Q: What does ML-DFT-r2SCAN give for ordered Mg<sub>0.5</sub>Zn<sub>1.5</sub>Sc (space group P4/mmm)?
A: The bare intraband plasma frequency ħω_p is 4.5 eV.

Task: estimate the ML-DFT-r2SCAN result for BCoLa<sub>2</sub>Zn (space group P4/mmm).
Answer: reflectivity for light of wavelength 450 nm 54 %

Q: What does ML-r²SCAN+rVV10 give for As<sub>2</sub>Gd<sub>6</sub>Se<sub>3</sub>Te (space group C2/m)?
A: The ρλ along the most favorable axis is 23 ×10⁻¹⁶ Ω m².

Q: What does ML-r²SCAN+U and HSE06 give for CrO<sub>6</sub>Sr<sub>2</sub>Ta (space group C2/m)?
A: The frequency of the highest polar LO mode is 806 1/cm.